Predictions of a model fitted to DFT for known or invented materials (not first-principles results).

Nb6Si5 (Ccce, #68) | ML-DFT (r2SCAN) | formation enthalpy: -0.6 eV/atom
Tl3SbSe3 (P213) | ML-r²SCAN+rVV10 | formation enthalpy: -0.4 eV/atom
ZnAl2Te4 (P3m1, #156) | ML-DFT (r2SCAN) | formation enthalpy: -0.5 eV/atom
V15Rh (Pm-3m, #221) | ML-DFT (r2SCAN) | formation enthalpy: -0.1 eV/atom